Approximate values from a learned model:

When the (310) surface of Sr3FO in Pm-3m is calculated with ML-r2SCAN+rVV10, the work function Φ is 2.71 eV.